According to ML-DFT-r2SCAN, PaNi2Ge2 [I4/mmm, tetragonal] has a Drude plasma energy ħΩ_p of 3.9 eV.
At the ML-r2SCAN+rVV10 level, TaTe2 (2L) (remark: this method failed a lab check) shows a W_sep of 0.41 J/m².
At the ML-r2SCAN+rVV10 level, amorphous Ga–W–Si–O (11.1 at.% Ga, 10.5 at.% W, 10.1 at.% Si and 68.3 at.% O) (remark: a learned potential made the glass) shows a Young modulus of 45 GPa.
According to ML-r2SCAN+rVV10, the dilute limit of Si doping in Te (tellurium) [R-3m, rhombohedral] has an E_sol relative to the pure solute element of 0.3 eV.
At the ML-r2SCAN+rVV10 level, the Cd_Zn + Zn_Cd antisite pair in CdZnSe2 [R3m, rhombohedral] (charge: 0) shows a formation energy of a pair of neighbouring anti-site defects of -0.1 eV.
According to ML-r2SCAN+rVV10 with HSE06 band edges, Fe(110)/HfGeO4(001) (scheelite structure) has a Schottky barrier height for electrons of 2.0 eV.
At the ML-DFT-r2SCAN level, Ti3Sn on amorphous ZrO2 with 2 O/nm² between them (remark: a learned potential made the glass) shows an unrelaxed work of separation of 3.6 J/m².
According to ML-r2SCAN+rVV10, a film of cubic ZrC(100) on cubic NbFeSb(110) (remark: this method failed a lab check) has an ideal work of separation of 2.4 J/m².
At the ML-r2SCAN+rVV10 with HSE06 band edges level, hexagonal LaSeF(0001) contacted by tetragonal TaO2(100) (remark: this method failed a lab check) shows a Schottky barrier height for electrons of 0.1 eV.
At the ML-r2SCAN with hybrid band edges level, amorphous Ti0.6B0.4O2 on GaN (remark: a learned potential made the glass; this method failed a lab check) shows a conduction band discontinuity ΔEc (positive if higher in Ti0.6B0.4O2) of 1.2 eV.
At the ML-DFT-r2SCAN level, W3Pd/ZrO2 (remark: a learned potential made the glass) shows an unrelaxed work of separation of 2.4 J/m².
At the ML-RPBE level, Zr4P3S (10-17) [R-3m, rhombohedral] shows an O adsorption energy (RPBE) of -1.2 eV.